Surrogate-model predictions

Crystal  Method  Remark  Result
ZnF2 (110) covered by Ta (110)  surrogate r2SCAN+rVV10  this method failed a lab check: a work of adhesion's change between two substrates  interface separation energy 1.44 J m⁻²
CaAg (001)/KZnF3 (100) interface  surrogate r2SCAN+rVV10  this method failed a lab check: work of separation  work of separation per unit area 1.4 J m⁻²
I4/mcm Ta2Si(211) on P63/mmc Ti2GaC(0001)  surrogate r2SCAN+rVV10  -  work of separation per unit area 4.52 J m⁻²
InBi (001)/BAs (100) interface  surrogate r2SCAN+rVV10  this method failed a lab check: work of separation  work of separation per unit area 0.88 J m⁻²
YSi (001)/Zr3Te (110) interface  surrogate r2SCAN+rVV10  -  work of separation per unit area 3.14 J m⁻²
Be (0001)/Y2C3 (110) interface  surrogate r2SCAN+rVV10  -  work of separation per unit area 2.37 J m⁻²
Fm-3m Co2FeAl(111) on F-43m BeTe(111)B  surrogate r2SCAN+rVV10  this method failed a lab check: work of separation  work of separation per unit area 2.02 J m⁻²
Fm-3m Co(110) on I41/amd Sn(100)  surrogate r2SCAN+rVV10  -  work of separation per unit area 2.87 J m⁻²
V3S (110)/HfSe3 (001) interface  surrogate r2SCAN+rVV10  this method failed a lab check: work of separation  work of separation per unit area 1.65 J m⁻²
P4/mmm FePd(001) on Pmn21 WTe2(001)  surrogate r2SCAN+rVV10  -  work of separation per unit area 1.54 J m⁻²
Cmcm TaB(010) on C2/m NbTe2(20-1)  surrogate r2SCAN+rVV10  -  work of separation per unit area 2.55 J m⁻²
V6Si5 (010)/WC (10-11) interface  surrogate r2SCAN+rVV10  -  work of separation per unit area 4.64 J m⁻²
Al (110)/trigonal SiO2 (01-11) interface  surrogate r2SCAN+rVV10  this method failed a lab check: work of separation  work of separation per unit area 1.24 J m⁻²
AlAs (111)A/CaZn2P2 (0001) interface  surrogate r2SCAN+rVV10  -  work of separation per unit area 1.3 J m⁻²
rutile-structured TiO2 (100) covered by Rh (111)  surrogate r2SCAN+rVV10  this method failed a lab check: a work of adhesion's change between two substrates  interface separation energy 1.14 J m⁻²
NbRu (101)/Cr2AlC (0001) interface  surrogate r2SCAN+rVV10  -  work of separation per unit area 5.28 J m⁻²
Fm-3m Cu(110) on Fm-3m Ag(111)  surrogate r2SCAN+rVV10  -  work of separation per unit area 2.68 J m⁻²
Nb3S4 (10-10)/MnIr (112) interface  surrogate r2SCAN+rVV10  -  work of separation per unit area 2.24 J m⁻²
CaCl2 (110)/K2S (110) interface  surrogate r2SCAN+rVV10  -  work of separation per unit area 0.47 J m⁻²
cubic TaN (100)/CrSBr (001) interface  surrogate r2SCAN+rVV10  this method failed a lab check: work of separation  work of separation per unit area 0.54 J m⁻²
C2/m CoGe(100) on I4/m Nb5Te4(110)  surrogate r2SCAN+rVV10  -  work of separation per unit area 1.38 J m⁻²
CrB4 (101)/VNi3 (001) interface  surrogate r2SCAN+rVV10  -  work of separation per unit area 4.82 J m⁻²
Li (100)/Ag (100) interface  surrogate r2SCAN+rVV10  -  work of separation per unit area 1.79 J m⁻²
ZrMo2O8 (001)/InSb (110) interface  surrogate r2SCAN+rVV10  -  work of separation per unit area 0.4 J m⁻²